## TaOs2 on Ge(001)
ML-r2SCAN with HSE06 band edges results
remark: this method failed a lab check
electron barrier: 0.53 eV

## LaGe/AlGaN2(000-1)
ML-r2SCAN with HSE06 band edges results
remark: this method failed a lab check
electron barrier: 2.16 eV

## La4O7Rh (C2/m)
ML-DFT-PBEsol results
shear modulus: 53 GPa

## In0.3125Al0.5Ga0.1875As0.1875P0.8125/Al0.0625Ga0.9375As0.75Sb0.25 heterojunction on InP(001)
ML-HSE06+SOC results
remark: this method failed a lab check
hole barrier from the first layer into the second: -0.67 eV

## NiGa/GaN(0001)
ML-DFT-r2SCAN results
interface energy: 1.42 J/m²

## Cu2NiInS4 (I-42m)
ML-DFT-r2SCAN results
plasma frequency: 1.57 eV

## MnTa2O6 (C2/c)
ML-DFT-r2SCAN results
remark: without LO-TO splitting
highest zone-center phonon: 881 cm⁻¹

## CdTe/In0.75Al0.25As0.125Sb0.875 heterojunction on In0.8125Ga0.1875Sb(001)
ML-HSE06+SOC results
remark: this method failed a lab check
hole barrier from the first layer into the second: -0.58 eV

## glassy Hf26.7Si6.7O66.7
ML-DFT-r2SCAN results
remark: a learned potential made the glass
static dielectric constant: 15.1

## PbS2 (P-3m1), S diffusion via vacancies, ion charge: -2, path: the easiest
ML-r2SCAN+rVV10 on a learned potential's paths results
migration barrier: 0.90 eV

## BaSc2Si3O10 (P21/m), Ba on Sc's site
ML-DFT-HSE06 results
remark: further charges may be stable
transition level above valence band (0/-1): 0.91 eV

## β-Al1.25In0.5Ga0.25O3/β-Al1.25In0.25Ga0.5O3 on β-Ga2O3(010)
an ML model of a dielectric-dependent hybrid+SOC results
remark: this method failed a lab check
hole barrier from the first layer into the second: -0.01 eV

## GeSe monolayer in contact with Ni(100)
ML-r2SCAN+rVV10 results
unrelaxed work of separation: 3.47 J/m²

## PtSn6Sr2 (Cmce), (101) slab
ML-DFT-PBEsol results
surface energy: 0.73 J/m²

## glassy indium-germanium-selenium (24 at.% In, 5 at.% Ge and 71 at.% Se)
ML-r2SCAN+rVV10 results
remark: a learned potential made the glass
density: 5.05 g/cm³

## BeCsS3V (Cmcm)
ML-DFT-r2SCAN results
static dielectric constant: 11.5